Estimated by a model fitted to DFT

{"formula": "rutile GeO2", "sg": "P4_2/mnm", "case": "O vacancy paired with Be incorporated on the Ge sublattice", "xc": "estimated HSE06", "association energy for Be_{Ge}⁻ + V_{O}²⁺ → (Be_{Ge}–V_{O})⁺ (energy cost of separating the pair) [eV]": 2}
{"formula": "monoclinic HfZrO4", "sg": "Pc", "case": "interstitial Fe atom paired with the O vacancy, ordered alloy phase", "xc": "surrogate HSE06", "association energy for neutral pair from neutral constituents (energy cost of separating the pair) [eV]": 0.88}
{"formula": "4H-SiC", "sg": "P63mc", "case": "Sc on Si's site next to interstitial N", "xc": "ML-HSE06", "association energy for Sc_{Si}⁰ + N_{i}²⁺ → (Sc_{Si}–N_{i})²⁺ (energy cost of separating the pair) [eV]": 1.35}
{"formula": "zinc-blende InP", "case": "Ta incorporated on the In sublattice paired with C incorporated on the P sublattice", "xc": "ML-HSE06", "remark": "shallow levels aren't counted", "transition level ε(+/0) measured down from the CBM [eV]": 0.04}